These calculated values have been blurred a little, so none is exact.

If you need the band offset CBM(MoTeS) − CBM(HfSeS) for MoTeS on HfSeS, approximate r2SCAN+rVV10 with HSE06 band edges gives about 0.14 eV.
If you need the band offset CBM(Mo0.25W0.75Te2) − CBM(WTeSe) for the W0.75Mo0.25Te2/WTeSe vdW heterojunction, approximate r2SCAN+rVV10 with HSE06 band edges gives 0.49 eV.
With exchange and correlation described by approximate r2SCAN+rVV10 with HSE06 band edges, the band offset CBM(HfSe2) − CBM(BiClTe) for HfSe2 on BiClTe is -0.48 eV.
The approximate r2SCAN+rVV10 with HSE06 band edges prediction for the band offset CBM(LaOBr) − CBM(PbI2) of the LaOBr/PbI2 vdW heterojunction is about 2.10 eV.
The approximate r2SCAN+rVV10 with HSE06 band edges value of the band offset CBM(MoO3) − CBM(ZrNCl) for the MoO3/ZrNCl vdW heterojunction (remark: unreliable, as it has next to no gap) is about -1.91 eV.
The approximate r2SCAN+rVV10 with HSE06 band edges data give the band offset CBM(HfSSe) − CBM(HfS2) for HfSSe on HfS2 as about 0.33 eV.
What does approximate r2SCAN+rVV10 with HSE06 band edges give for the band offset CBM(BN) − CBM(CH) of the BN/CH vdW heterojunction? -0.34 eV.
The entry for the BiOBr/GeS vdW heterojunction records the approximate r2SCAN+rVV10 with HSE06 band edges band offset CBM(BiOBr) − CBM(GeS) as -1.4 eV.
Within approximate r2SCAN+rVV10 with HSE06 band edges, the band offset CBM(CaFI) − CBM(MoSe2) for CaFI on MoSe2 comes to about 1.8 eV.
Our approximate r2SCAN+rVV10 with HSE06 band edges estimate of the band offset CBM(MoSeTe) − CBM(Mo0.5W0.5Te2) for MoSeTe on Mo0.5W0.5Te2 is about 0.21 eV.
Property: band offset CBM(GeSe) − CBM(SnSe2); system: the GeSe/SnSe2 vdW heterojunction (remark: unreliable, as it has next to no gap); approximate r2SCAN+rVV10 with HSE06 band edges value: about 1.49 eV.
